ML-r2SCAN predicts that MnIr2Ga2 (R3m) has a reflectance (633 nm) of 53.1 %.